Estimated by a model fitted to DFT

{"formula": "cubic CoSi(110) on cubic InP(100)", "xc": "surrogate r2SCAN+rVV10", "remark": "this method failed a lab check: work of separation", "work of separation [J/m²]": 1.9}
{"formula": "tetragonal CuGaTe₂(110) on stannite Cu₂CdGeTe₄(110)", "xc": "surrogate r2SCAN+rVV10", "work of separation [J/m²]": 0.7}
{"formula": "cubic La(100) on B2 TiRe(100)", "xc": "surrogate r2SCAN+rVV10", "work of separation [J/m²]": 3.7}
{"formula": "tetragonal Cu₂CdSiTe₄(001) on cubic BaO(100)", "xc": "surrogate r2SCAN+rVV10", "work of separation [J/m²]": 0.6}
{"formula": "α2-Ti₃Al(101̄0) on tetragonal NbPd₃(112)", "xc": "surrogate r2SCAN+rVV10", "work of separation [J/m²]": 4.4}
{"formula": "I4/mmm In(101) on P63/mmc K3Sb(0001)", "xc": "surrogate r2SCAN+rVV10", "remark": "this method failed a lab check: work of separation", "work of separation [J/m²]": 0.8}
{"formula": "perovskite Ti₃AlC(100) on rhombohedral CuRhO₂(011̄2)", "xc": "surrogate r2SCAN+rVV10", "remark": "this method failed a lab check: work of separation", "work of separation [J/m²]": 4}